# Machine-learning estimates

crystal & symmetry & system & functional & remark & result \\
\hline
ErSrF5 & Cc, No. 9 & - & ML-r2SCAN+rVV10 & - & electron effective mass 0.61 electron masses \\
BiAgCaSe3 & P1, No. 1 & - & ML-r2SCAN+rVV10 & - & predicted band gap 0.96 eV \\
RbDyO2 & R-3m & N on O's site & ML-r2SCAN with HSE06 band edges & further charges may be stable; 4f levels left out & transition level above valence band (+1/0) 1.38 eV \\
Rh4Ca3Ge4 & Immm, No. 71 & interchange of one Ge atom and one Rh atom, charge: 0 & ML-r2SCAN & - & energy to exchange two nearby atoms 1.40 eV \\
amorphous W95Ge5 oxide & - & - & ML-r2SCAN+rVV10 & a learned potential made the glass & Young's modulus 39.3 GPa \\
BaRu(BO3)2 & R-3 & - & ML-r2SCAN & - & mean lattice thermal conductivity with one isotope of each element at 300 K by the Boltzmann equation in r2SCAN 3.9 W/(m K) \\
Ni2Fe6Al6Mg & Pnma, No. 62 & - & ML-r2SCAN & - & predicted band gap 0.00 eV \\
BeTeO4 & Cmmm & - & ML-r2SCAN & - & shear modulus 109 GPa \\
CdZnAl4Mg6Te14 & C2/c, No. 15 & - & ML-r2SCAN & - & predicted band gap 2.21 eV \\
Os(0001) coating on Li2CO3(001) (zabuyelite type) & - & - & ML-r2SCAN+rVV10 with HSE06 band edges & - & electron barrier 4.59 eV \\
Ni3Si/AlGaN2(10-10) stack & - & - & ML-r2SCAN with HSE06 band edges & this method failed a lab check & electron barrier 1.97 eV \\
NbCoBa2O6 & I4/mmm, No. 139 & - & ML-r2SCAN+U and HSE06 & - & static dielectric constant 47.8 \\
I-42m Cu2CdSnTe4(101)/P63/mmc Li3P(10-10) interface & - & - & ML-r2SCAN+rVV10 with HSE06 band edges & - & valence offset (film less substrate) 0.10 eV \\
ZrScYBaO6 & Pmc21, No. 26 & - & ML-r2SCAN & without LO-TO splitting & highest zone-center phonon 738 cm⁻¹ \\
Im-3m Fe(100) on R-3m MgCN2(01-12) & - & - & ML-r2SCAN+rVV10 & this method failed a lab check & work of separation 0.77 J/m² \\
P63/mmc YCuO2(11-20)/I-42d AgGaS2(110) & - & - & ML-r2SCAN+rVV10 & this method failed a lab check & work of separation 1.09 J/m² \\
W4Nb5Zr5 & R3, No. 146 & - & ML-r2SCAN & - & shear modulus 35.6 GPa \\
Fm-3m Mg2Si(110)/P3221 SiO2(01-11) interface, fit 2 & - & - & ML-r2SCAN+rVV10 with HSE06 band edges & - & valence offset (film less substrate) 5.04 eV \\
YCuSr2O4 & P4/mmm, No. 123 & - & ML-HSE06 & - & electronic permittivity 3.68 \\
Pm-3m RbMnF3(100) on P4/nmm SnO(001) & - & - & ML-r2SCAN+rVV10 & this method failed a lab check & work of separation 0.40 J/m² \\
CuSrSb2O5 & R-3, No. 148 & - & ML-r2SCAN & - & bulk modulus 42.6 GPa \\
InAs0.625P0.375/In0.75Al0.1875Ga0.0625As on InAs0.4375P0.5625(110) & - & - & ML-HSE06 + spin-orbit coupling & this method failed a lab check & electron barrier from the first layer into the second 0.07 eV \\
a-HfO2–Fe3Si interface & - & - & ML-r2SCAN & a learned potential made the glass; this method failed a lab check & effective work function 4.17 eV \\
RbSbH & P2/m, No. 10 & - & ML-r2SCAN & - & hole mass 0.63 m_e \\